# ML estimates for real and hypothetical materials

Formula & Space group & Functional & Shear modulus [GPa] \\
\hline
Ag4Ga2InSn & P-6m2 & ML-DFT-r2SCAN & 20.2 \\
La$_{5}$Ni$_{3}$O & Cmc2$_{1}$ & ML-DFT-r2SCAN & 15.4 \\
BaBe12B3C9 & Cm & ML-r²SCAN+rVV10 & 122 \\
Y$_{6}$Sc$_{4}$Fe$_{5}$Si$_{10}$ & P6mm & ML-DFT-r2SCAN & 72 \\
Ba$_{12}$Ag$_{6}$Al & Im$\bar{3}$ & ML-DFT-r2SCAN & 7.1 \\
PdCrTiO$_{6}$ & P4$_{2}$nm & ML-DFT-r2SCAN & 92 \\
AgRe2Se4 & Pnma & ML-DFT-r2SCAN & 30.9 \\
Ti$_{5}$GeSb$_{2}$ & I4/mcm & ML-DFT-r2SCAN & 73 \\